Learned estimates of DFT results for known or invented materials (not calculations).

[ML-r2SCAN] Ga2P2Ir2Se5 in P-1, T/K = 300: median group speed of heat-conducting phonon modes = 2.32 km s⁻¹
[ML-r2SCAN+rVV10] ScOCl in C2/m, T/K = 300: median group speed of heat-conducting phonon modes = 3.25 km s⁻¹
[ML-r2SCAN] Sr2LuSbO6 in P21/c, at 300 K: median group speed of heat-conducting phonon modes = 2.99 km s⁻¹
[ML-r2SCAN] ZnBe3Se4 in Pmn2_1, T/K = 300: median group speed of heat-conducting phonon modes = 2.68 km s⁻¹
[ML-r2SCAN] Ca2Nd5V2Ru2O19 in P-1, T/K = 300: median group speed of heat-conducting phonon modes = 2.89 km s⁻¹
[ML-r2SCAN+rVV10] SbOH3 in P-1, T/K = 300: median group speed of heat-conducting phonon modes = 1.84 km s⁻¹
[ML-r2SCAN] BeBi2O4 in P4_122, T/K = 300: median group speed of heat-conducting phonon modes = 1.78 km s⁻¹
[ML-r2SCAN] CsAcS2 in P6_3/mmc, T/K = 300: median group speed of heat-conducting phonon modes = 1.65 km s⁻¹
[ML-r2SCAN] SrBrCl in P4/nmm, T/K = 300: median group speed of heat-conducting phonon modes = 1.87 km s⁻¹
[ML-r2SCAN] NaScSiO4 in Pnma, at 300 K: median group speed of heat-conducting phonon modes = 3.97 km s⁻¹
[ML-r2SCAN+U+rVV10] Cs3Bi2Cl9 in P6_3/mmc, T/K = 300: median group speed of heat-conducting phonon modes = 1.24 km s⁻¹
[ML-r2SCAN] Y4GaPbO8 in Pbca, T/K = 300: median group speed of heat-conducting phonon modes = 2.47 km s⁻¹
[ML-r2SCAN] Ra2BaO3 in P-3m1, T/K = 300: median group speed of heat-conducting phonon modes = 1.87 km s⁻¹
[ML-r2SCAN+U+rVV10] CsAgMnBr4 in P2_1/m, T/K = 300: median group speed of heat-conducting phonon modes = 1.179 km s⁻¹
[ML-r2SCAN] ZnGaSeS in Cc, T/K = 300: median group speed of heat-conducting phonon modes = 2.35 km s⁻¹
[ML-r2SCAN] RbYSiO4 in P2_1/m, T/K = 300: median group speed of heat-conducting phonon modes = 2.58 km s⁻¹
[ML-r2SCAN] Ca4RhS6 in P-3, T/K = 300: median group speed of heat-conducting phonon modes = 2.71 km s⁻¹
[ML-r2SCAN] ThAgPO in R-3m, T/K = 300: median group speed of heat-conducting phonon modes = 2.15 km s⁻¹
[ML-r2SCAN] Rb2La2CeO6 in C2/m, T/K = 300: median group speed of heat-conducting phonon modes = 2.28 km s⁻¹
[ML-r2SCAN+U] CaHf4V2TeO16 in P-1, T/K = 300: median group speed of heat-conducting phonon modes = 2.42 km s⁻¹
[ML-r2SCAN] HfZrSn2O8 in P-62c, T/K = 300: median group speed of heat-conducting phonon modes = 3.30 km s⁻¹
[ML-r2SCAN] NaCa3Gd(PO4)3F in P-3, T/K = 300: median group speed of heat-conducting phonon modes = 2.93 km s⁻¹
[ML-r2SCAN] LaZnO2 in C2/m, T/K = 300: median group speed of heat-conducting phonon modes = 2.48 km s⁻¹
[ML-r2SCAN+rVV10] K2Li3Si6P9 in Fm-3m, T/K = 300: median group speed of heat-conducting phonon modes = 2.80 km s⁻¹
[ML-r2SCAN] Ca2CoAlCr2O8 in P21/c, at 300 K: median group speed of heat-conducting phonon modes = 4.52 km s⁻¹
[ML-r2SCAN] Ca4ZrS6 in R-3c, T/K = 300: median group speed of heat-conducting phonon modes = 2.79 km s⁻¹
[ML-r2SCAN] Nd2O2Se in P4/m, at 300 K: median group speed of heat-conducting phonon modes = 2.34 km s⁻¹
[ML-r2SCAN] RbK2Mg2F7 in P4/n, T/K = 300: median group speed of heat-conducting phonon modes = 2.61 km s⁻¹
[ML-r2SCAN+U] MgPtF6 in R-3, T/K = 300: median group speed of heat-conducting phonon modes = 2.65 km s⁻¹
[ML-r2SCAN] Sr8Sn5Se9F14 in P42/mmc, at 300 K: median group speed of heat-conducting phonon modes = 1.90 km s⁻¹
[ML-r2SCAN] Ba3Al2WO9 in Pmn2_1, T/K = 300: median group speed of heat-conducting phonon modes = 2.44 km s⁻¹
[ML-r2SCAN] BaZrCrS6 in P-31c, at 300 K: median group speed of heat-conducting phonon modes = 2.06 km s⁻¹